The following values are all machine-learning estimates of the named functional's results, rather than calculations or measurements. Some random noise has been added.

In the case of Au(001)/X2 oxyorthosilicate-type Y2SiO5(-111) with 10.6 H atoms per square nanometre between film and substrate (remark: this method failed a lab check: a work of adhesion's change between two substrates), the relaxed work of separation (cost per unit area of detaching the film, with the impurity on the more favourable face) from ML-r2SCAN+rVV10 is 1.1 J/m².
Estimated work of adhesion (energy per area to part the interface into relaxed surfaces, leaving the impurity where the energy is lower) for Mo(110) on aluminium diboride-type ScB2(10-11) with 7.2 atoms/nm² of O trapped beneath the film (remark: not checked against measurements) (ML-r2SCAN): about 1.7 J/m².
Modelling the Cu(001)/Si2N2O(010) (sinoite structure) stack with 8.7 H atoms per square nanometre between the layers (remark: this method failed its lab check) with ML-r2SCAN+rVV10, one finds that the impurity-modified work of separation is 1.64 J/m².
The table lists the ML-r2SCAN work of adhesion (energy per area to part the interface into relaxed surfaces, leaving the impurity where the energy is lower) for the Cd(0001)-on-rhenium diboride-type ReB2(10-10) interface carrying 4.6 atoms/nm² of N (remark: not checked against measurements) as about 1.5 J/m².
Here the interfacial work of separation (both surfaces relaxed, impurity retained by the one that binds it more strongly) for the TiN(001)/rock salt-type MgO(110) interface with H at a coverage of 0.12 ML (remark: this method failed a lab check: a work of adhesion's change between two substrates) is given by ML-r2SCAN+rVV10 as 1.3 J/m².
According to ML-r2SCAN, the relaxed work of adhesion for Mg(0001) on CrB-type YSi(010) with O at 12.2 atoms per nm² trapped beneath the film (remark: not checked against measurements) equals 1.38 J/m2.
With exchange and correlation described by ML-r2SCAN+rVV10, the work of adhesion (energy per area to part the interface into relaxed surfaces, leaving the impurity where the energy is lower) for an overlayer of Ag(001) on rock salt-type TiN(110) with 11.9 N atoms per square nanometre at the buried interface (remark: this method has passed no lab check, and failed one on pairs that react) is 1.4 J/m2.
The relaxed film-substrate work of separation obtained with ML-r2SCAN for an overlayer of Ir(111) on rock salt-type VN(001) with O at 0.50 monolayer coverage at the buried interface (remark: not checked against measurements) is about 0.5 J/m2.
